SiTiON glass (32.7 at.% Si, 3.2 at.% Ti, 48.7 at.% O and 15.4 at.% N) was studied in ML-HSE (remark: a learned potential made the glass), where its estimated energy gap including band tails equals 3.33 eV. Within ML-r2SCAN+D3, amorphous Ge13Ga7Te80 (remark: a learned potential made the glass) is found to have an estimated bandgap energy with band tails omitted of 0.92 eV. amorphous Sb oxynitride with 40% N was studied in ML-HSE (remark: a learned potential made the glass), where its estimated energy gap including band tails equals 2.46 eV. S-Te-Sb-Si glass (16 at.% Te, 10 at.% Sb and 5 at.% Si, balance S) was studied in ML-r2SCAN+D3 (remark: a learned potential made the glass), where its estimated bandgap energy with band tails omitted equals 1.49 eV. Within ML-r²SCAN, GaAlZrON glass (30.3 at.% Ga, 8.2 at.% Al, 4.8 at.% Zr, 35.1 at.% O and 21.5 at.% N) (remark: a learned potential made the glass) is found to have an estimated energy gap including band tails of 2.55 eV. Se-Si-As glass (8 at.% Si and 4 at.% As, balance Se) was studied in ML-HSE (remark: a learned potential made the glass), where its estimated bandgap energy with band tails omitted equals 2.32 eV. Within ML-HSE, amorphous Si86Sc14 oxide (remark: a learned potential made the glass) is found to have an estimated energy gap including band tails of 5.94 eV. Within ML-HSE, tantalum aluminum silicon magnesium oxide glass (Al/(Ta+Al+Si+Mg) = 0.31, Si/(Ta+Al+Si+Mg) = 0.22, Mg/(Ta+Al+Si+Mg) = 0.06) (remark: a learned potential made the glass) is found to have an estimated energy gap including band tails of 4.92 eV. Within ML-r2SCAN+D3, Se-Si-Sb-As glass (15 at.% Si, 12 at.% Sb and 3 at.% As, balance Se) (remark: a learned potential made the glass) is found to have an estimated bandgap energy with band tails omitted of 1.73 eV. Within ML-HSE, MgSiTiON glass (27.6 at.% Mg, 9.7 at.% Si, 8.7 at.% Ti, 32.9 at.% O and 21 at.% N) (remark: a learned potential made the glass) is found to have an estimated energy gap including band tails of 3.42 eV. Ge-As-Se-Te glass (25 at.% As, 23 at.% Se and 13 at.% Te, balance Ge) was studied in ML-HSE (remark: a learned potential made the glass), where its estimated bandgap energy with band tails omitted equals 1.52 eV. Te-Ge-S glass (9 at.% Ge and 6 at.% S, balance Te) was studied in ML-HSE (remark: a learned potential made the glass), where its estimated bandgap energy with band tails omitted equals 1.22 eV. amorphous Sb20Si12Se68 was studied in ML-HSE (remark: a learned potential made the glass), where its estimated bandgap energy with band tails omitted equals 2.07 eV. Within ML-HSE, TaSiYON glass (16 at.% Ta, 9.7 at.% Si, 9 at.% Y, 50.3 at.% O and 15 at.% N) (remark: a learned potential made the glass) is found to have an estimated energy gap including band tails of 3.81 eV. Within ML-HSE, silicon yttrium oxide glass (Si0.83Y0.17O1.915) (remark: a learned potential made the glass) is found to have an estimated energy gap including band tails of 6.00 eV. Within ML-r²SCAN, amorphous Si64Y36 oxynitride with 20% N (remark: a learned potential made the glass) is found to have an estimated energy gap including band tails of 3.80 eV. As-Ge-Si glass (17 at.% Ge and 8 at.% Si, balance As) was studied in ML-HSE (remark: a learned potential made the glass), where its estimated bandgap energy with band tails omitted equals 1.74 eV. Within ML-HSE, Te-Sb-As glass (21 at.% Sb and 9 at.% As, balance Te) (remark: a learned potential made the glass) is found to have an estimated bandgap energy with band tails omitted of 1.13 eV. Se-Ga-S glass (30 at.% Ga and 24 at.% S, balance Se) was studied in ML-r2SCAN+D3 (remark: a learned potential made the glass), where its estimated bandgap energy with band tails omitted equals 1.64 eV. Within ML-r²SCAN, silicon aluminum titanium oxide glass (Al/(Si+Al+Ti) = 0.37, Ti/(Si+Al+Ti) = 0.05) (remark: a learned potential made the glass) is found to have an estimated energy gap including band tails of 3.35 eV. Within ML-r²SCAN, amorphous S57Mg43 oxynitride with 5% N (remark: a learned potential made the glass) is found to have an estimated energy gap including band tails of 3.96 eV. Within ML-HSE, amorphous Si70Ta17Al13 oxynitride with 12% N (remark: a learned potential made the glass) is found to have an estimated energy gap including band tails of 4.03 eV. Se-Ge-Te-Sb-As glass (26 at.% Ge, 19 at.% Te, 12 at.% Sb and 12 at.% As, balance Se) was studied in ML-HSE (remark: a learned potential made the glass), where its estimated bandgap energy with band tails omitted equals 1.59 eV. amorphous Ga87Al13 oxynitride with 30% N was studied in ML-r²SCAN (remark: a learned potential made the glass), where its estimated energy gap including band tails equals 2.46 eV. Within ML-HSE, amorphous S44Se56 (remark: a learned potential made the glass) is found to have an estimated bandgap energy with band tails omitted of 2.62 eV. silicon lanthanum scandium oxide glass (La/(Si+La+Sc) = 0.29, Sc/(Si+La+Sc) = 0.08) was studied in ML-r²SCAN (remark: a learned potential made the glass), where its estimated energy gap including band tails equals 4.52 eV. SiLaON glass (20.4 at.% Si, 18.8 at.% La, 44.4 at.% O and 16.4 at.% N) was studied in ML-HSE (remark: a learned potential made the glass), where its estimated energy gap including band tails equals 4.30 eV. Within ML-r²SCAN, SiAlON glass (26.3 at.% Si, 12.9 at.% Al, 38.3 at.% O and 22.5 at.% N) (remark: a learned potential made the glass) is found to have an estimated energy gap including band tails of 3.64 eV. amorphous Si68S25Se7 was studied in ML-HSE (remark: a learned potential made the glass), where its estimated bandgap energy with band tails omitted equals 2.19 eV. Within ML-r²SCAN, silicon aluminum oxide glass (Al/(Si+Al) = 0.46) (remark: a learned potential made the glass) is found to have an estimated energy gap including band tails of 4.61 eV. Within ML-r²SCAN, tantalum strontium silicon oxide glass (Sr/(Ta+Sr+Si) = 0.23, Si/(Ta+Sr+Si) = 0.22) (remark: a learned potential made the glass) is found to have an estimated energy gap including band tails of 3.87 eV. Within ML-HSE, SiAlYON glass (22.6 at.% Si, 12.1 at.% Al, 3 at.% Y, 51.1 at.% O and 11.2 at.% N) (remark: a learned potential made the glass) is found to have an estimated energy gap including band tails of 4.79 eV.